## RuInGa₂ in P4₂nm
ML-r²SCAN+rVV10 results
hole effective mass mh*: 0.4 mₑ

## Mg₂CdZnO₄ in I4̄2m
ML-r²SCAN, averaged at 300 K, over all directions results
mean hole effective mass mh*: 2.1 mₑ

## MgCd₂NpO₆ in P2₁/c
ML-r²SCAN+U results
hole effective mass mh*: 11 mₑ

## Rb₂Sc₃TiSi₃MoO₁₅ in R3m
ML-r²SCAN results
hole effective mass mh*: 11 mₑ

## GdB₃O₆ (gadolinium metaborate) in P1̄
ML-r²SCAN+rVV10, averaged at 300 K results
mean hole effective mass mh*: 4 mₑ

## Li4VAg2H12Ir in P21/m
ML-r²SCAN results
hole effective mass mh*: 2.7 mₑ

## CdFe₄V₂O₁₂ in R3m
ML-r²SCAN+U results
hole effective mass mh*: 4 mₑ

## CsNdZr₃TiS₁₀ in R3̄m
ML-r²SCAN+rVV10 results
hole effective mass mh*: 0.8 mₑ

## La₃ScN₄ in P2/c
ML-r²SCAN results
hole effective mass mh*: 0.7 mₑ

## K3IBr2 in Immm
ML-r²SCAN+rVV10 results
hole effective mass mh*: 2.2 mₑ

## ScTaO₄ (scandium tantalate) in I4₁md
ML-r²SCAN results
hole effective mass mh*: 2.1 mₑ

## C₈H₁₈N₄O₃ in C2/c
ML-r²SCAN+rVV10 results
hole effective mass mh*: 8 mₑ

## Ra₂(HF₂)(PF₆)F₂ in C2
ML-r²SCAN+rVV10 results
hole effective mass mh*: 11 mₑ

## NaBr·2H₂O in P2₁/c
ML-r²SCAN results
hole effective mass mh*: 9 mₑ

## Zn₂Te₂Pt₂S₉O₃ in I4̄2d
ML-r²SCAN+rVV10 results
hole effective mass mh*: 2.3 mₑ

## CuSe4S2Br2 in P-1
ML-r²SCAN+rVV10 results
hole effective mass mh*: 3.1 mₑ

## Y₁₂Al₆Te₂O₃₃ in P2₁/c
ML-r²SCAN results
hole effective mass mh*: 7 mₑ

## Sr₄In₂O₇ in Cmcm
ML-r²SCAN+rVV10 results
hole effective mass mh*: 1.3 mₑ

## SrScRhS₄ in P1̄
ML-r²SCAN results
hole effective mass mh*: 1.2 mₑ

## Li5ReN4 in Pmmn
ML-HSE06 with spin-orbit coupling where it matters, averaged at 300 K results
⟨mh*⟩ (HSE06): 1.9 mₑ

## Na₃FeHfO₄(CO₃) in P2₁/m
ML-r²SCAN+U results
hole effective mass mh*: 5 mₑ

## Na₃LiIrO₅ in P1̄
ML-r²SCAN results
hole effective mass mh*: 13 mₑ

## MnB4Te8S12O51 in Cc
ML-r²SCAN+U results
hole effective mass mh*: 33 mₑ

## Na₃ErV₂O₈ in P2₁/c
ML-r²SCAN results
hole effective mass mh*: 8 mₑ

## Li₂CdF₄ in Imma
ML-r²SCAN+U results
hole effective mass mh*: 4 mₑ

## AlVO₄ (aluminum vanadate) in P2₁2₁2
ML-r²SCAN results
hole effective mass mh*: 4 mₑ

## Cr₂Ge₃O₁₂ in C2/c
ML-r²SCAN+rVV10 results
hole effective mass mh*: 5 mₑ

## CsNa₂AlO₃ in C2/m
ML-r²SCAN results
hole effective mass mh*: 7 mₑ

## Ga₂GeTe₄ in Cccm
ML-r²SCAN+rVV10 results
hole effective mass mh*: 0.4 mₑ

## Si₂₁H₁₅AlO₂ in P1̄
ML-r²SCAN+rVV10 results
hole effective mass mh*: 1.3 mₑ

## Ca3SnN3 in R-3
ML-r²SCAN results
hole effective mass mh*: 1.6 mₑ

## MgZnGa2GeSe3 in Pc
an ML model of a calculation of effective masses (r²SCAN on HSE06's structure, without spin-orbit coupling) results
mean hole effective mass mh*: 0.5 mₑ